compound	symmetry	case	method	remark	result
AlN(101̄0) covered by ZrRuSi	-	-	ML-r2SCAN meta-GGA	-	areal energy density of the interface 2.2 J/m^2
Cl₈CsTlZn₂	R3̄	Na interstitial defect (Naᵢ)	an ML model of the study of a defect (r2SCAN+rVV10, against HSE06's band edges)	further charges may be stable	defect formation energy E_f (E_F at midgap, most favorable chemical potentials) 0.0 eV
amorphous Si18Ge5S77	-	-	an ML model of a learned potential	-	density 1.8 g/cm³
non-crystalline Ge-Te-Se (33 at.% Te and 22 at.% Se, balance Ge)	-	-	ML-r2SCAN+rVV10	a learned potential made the glass	density 5.2 g/cm³
Si(110) covered by Sc₅Si₃, with Ir segregated at the interface	-	-	ML-r2SCAN with HSE06 band edges	this method failed a lab check	barrier height Φ_Bn 0.3 eV
Cs₂Se₃Sn(101)	Pnma	-	ML-r2SCAN meta-GGA	-	VBM depth below vacuum 4.1 eV
ordered GaSb₀.₂₅P₀.₇₅	Amm2	-	ML-r2SCAN meta-GGA	-	electronic contribution to the dielectric constant from r2SCAN 11
GeInNSr₂	P2₁/m	Sb on the Ge site (Sb_Ge)	ML-r2SCAN with HSE06 band edges	further charges may be stable	acceptor level (0/1-) above E_v 0.6 eV
C8H12N12	P21/c	-	ML-r2SCAN+rVV10	-	CBM effective mass 4 m_0
In₀.₈₇₅Ga₀.₁₂₅As/Al₀.₄₃₇₅Ga₀.₅₆₂₅As interface (substrate: GaAs(001))	-	-	ML-HSE06+SOC	this method failed a lab check	hole barrier from In₀.₈₇₅Ga₀.₁₂₅As into Al₀.₄₃₇₅Ga₀.₅₆₂₅As 0.5 eV
GaSb(001) covered by NbIr₃	-	-	ML-r2SCAN with HSE06 band edges	this method failed a lab check	barrier height Φ_Bn 0.5 eV
Ca₉LiNa₂O₁₈Ru₃	P1̄	-	ML-r2SCAN+rVV10	-	bulk elastic modulus 113 GPa
CeBr4	C2/m	-	ML-r2SCAN+rVV10	-	r2SCAN-BTE orientationally averaged lattice thermal conductivity at 300 K in the isotopically pure limit 0.9 W/m·K
KNbS3	P-3m1	-	ML-HSE06 hybrid DFT	-	estimated energy gap 0.7 eV
GdGePd₂	C2/m	-	ML-r2SCAN meta-GGA	-	heat of formation -0.9 eV/atom
Au₆C₃HfPa₄Zr₆	I4/mcm	-	ML-DFT (PBEsol)	-	modulus of rigidity 58 GPa
Pnma YAlO3(001) on P4/ncc Sr3SiO5(110)	-	-	ML-r2SCAN+rVV10	this method failed a lab check	work of separation 1.5 J/m^2
B₂O₆S	Pnma	-	ML-HSE06 hybrid DFT	-	estimated energy gap 8.5 eV
In₀.₆₈₇₅Al₀.₃₁₂₅As/Al₀.₇₅Ga₀.₂₅As₀.₃₇₅Sb₀.₆₂₅ interface (substrate: In₀.₆₂₅Al₀.₃₇₅As(001))	-	-	ML-HSE06+SOC	this method failed a lab check	electron barrier from In₀.₆₈₇₅Al₀.₃₁₂₅As into Al₀.₇₅Ga₀.₂₅As₀.₃₇₅Sb₀.₆₂₅ 0.8 eV
barium zirconate	Pm3̄m	H interstitial defect (Hᵢ), in the growth that favours it most	ML-r2SCAN with HSE06 band edges	further charges may be stable	ΔH_f (E_F = E_VBM + E_g/2) 0.9 eV
La₃Ba on top of amorphous Al₂O₃	-	-	ML-r2SCAN meta-GGA	a learned potential made the glass	work of separation with slabs frozen at the interface geometry 2.7 J/m^2
CCr₂Nb₃Ni₃	P6₃/mcm	-	ML-r2SCAN meta-GGA	-	heat of formation -0.2 eV/atom
Pt3Sn(111) on Ti-ended Ti2AlC(0001) (211 MAX structure)	-	-	ML-r2SCAN+rVV10	this method failed a lab check	work of separation 5.1 J/m^2
CoSi(111)/CdCN₂(112̄0)	-	-	ML-r2SCAN+rVV10 with HSE06 band edges	this method failed a lab check	barrier height Φ_Bn 1.9 eV
TaB(010)/Ba₅Sb₄(001)	-	-	ML-r2SCAN+rVV10 with HSE06 band edges	this method failed a lab check	barrier height Φ_Bn 0.2 eV
non-crystalline Se-Zr-Te (17 at.% Zr and 14 at.% Te, balance Se)	-	-	ML-r2SCAN+rVV10	a learned potential made the glass	energy of formation ΔE_f -0.5 eV/atom
HfMo₂Sc(331)	Fm3̄m	-	ML-r2SCAN meta-GGA	-	γ_surf 1.7 J/m^2
BaO₈Sn₄	R3̄m	-	ML-r2SCAN+U, with HSE06's ε∞	-	ε_s 12
Si(001) covered by NbNi₃	-	-	ML-r2SCAN with HSE06 band edges	this method failed a lab check	barrier height Φ_Bn 0.5 eV
C7H3AgBr2O2S	P21/c	-	ML-r2SCAN+rVV10	-	CBM effective mass 4 m_0
MnNi₄Sb₂Se₈	C2/m	-	ML-r2SCAN+rVV10	-	ω_p 1.9 eV
CoPd₅	Cmmm	-	ML-r2SCAN meta-GGA	-	bulk elastic modulus 183 GPa